{"compound": "Hf contact on F-terminated diamond(110)", "method": "ML-r²SCAN with HSE06 band edges", "remark": "this method failed a lab check", "n-type Schottky barrier height [eV]": 1.09}